Surrogate-model predictions

P63/mmc Zr(0001) on P42/mnm MoO2(101) by ML-predicted r²SCAN+rVV10 → W_sep 4.42 J m⁻²
P213 PdGa(100) on P4/nmm PaAs2(001) by ML-predicted r²SCAN+rVV10 → W_sep 1.55 J m⁻²
Pm-3m ScPd3(111) on Fm-3m Mg2Sn(111) by ML-predicted r²SCAN+rVV10 (remark: this method failed a lab check: work of separation) → W_sep 1.95 J m⁻²
stannite-type Ag2ZnSnS4(103)/tetragonal BaCu2O2(100) interface by ML-predicted r²SCAN+rVV10 → W_sep 1 J m⁻²